Estimated by a model fitted to DFT

surrogate HSE gives O on N's site next to Ti on B's site in BN in F-43m a binding energy (positive if they attract) (O_N(+1) + Ti_B(-1) → O_N–Ti_B(0)) of 2.36 eV.